Properties predicted by machine learning for materials that may not exist:

[ML-DFT (r2SCAN)] Zn4Se3O (space group P-43m), O–Se antisite pair, charge: 0: energy to exchange two nearby atoms = -0.15 eV
[ML-DFT (r2SCAN)] YCoGe2 (space group Cmcm), Co–Ge antisite pair, charge: 0: energy to exchange two nearby atoms = 0.85 eV
[ML-DFT (r2SCAN)] MoW7 (space group Im-3m), Mo and W on each other's sites, charge: 0: energy to exchange two nearby atoms = -0.08 eV
[ML-DFT (r2SCAN)] Nd2RhGa3 (space group P-3), Rh–Ga antisite pair, charge: 0: energy to exchange two nearby atoms = 0.86 eV
[ML-DFT (r2SCAN)] MoRh3 (space group P-6m2), Mo–Rh antisite pair, charge: 0: energy to exchange two nearby atoms = 0.26 eV
[ML-r2SCAN+rVV10] AgHg2AlSe4 (space group I-42m), Ag–Hg antisite pair, charge: 0: energy to exchange two nearby atoms = 0.19 eV
[ML-DFT (r2SCAN)] Ca4TiN4 (space group P-1), Ca–Ti antisite pair, charge: 0: energy to exchange two nearby atoms = 2.59 eV
[ML-DFT (r2SCAN)] SrPtSb (space group P213), Sb–Pt antisite pair, charge: 0: energy to exchange two nearby atoms = 2.24 eV
[ML-DFT (r2SCAN)] Y4CuAg (space group F-43m), Ag–Cu antisite pair, charge: 0: energy to exchange two nearby atoms = 0.38 eV
[ML-DFT (r2SCAN)] Hf2TiN2 (space group Pnma), Hf and Ti on each other's sites, charge: 0: energy to exchange two nearby atoms = 0.49 eV
[ML-DFT (r2SCAN)] Ca12Ti3Pd19Au12 (space group P21/m), Au–Pd antisite pair, charge: 0: energy to exchange two nearby atoms = -0.07 eV
[ML-r2SCAN+U] TaTi4Fe9O20 (space group Cmm2), Ta and Ti on each other's sites, charge: 0: energy to exchange two nearby atoms = -0.36 eV
[ML-DFT (r2SCAN)] YRu2As2 (space group I4/mmm), As–Ru antisite pair, charge: 0: energy to exchange two nearby atoms = 3.29 eV
[ML-DFT (r2SCAN)] TaNb2Mn3 (space group P4/mmm), Ta–Nb antisite pair, charge: 0: energy to exchange two nearby atoms = -0.05 eV
[ML-DFT (r2SCAN)] thorium(IV) carbide (space group P63mc), C–Th antisite pair, charge: 0: energy to exchange two nearby atoms = 9.17 eV
[ML-DFT (r2SCAN)] Ru2ZrSn (space group Fm-3m), Sn and Zr on each other's sites, charge: 0: energy to exchange two nearby atoms = 2.16 eV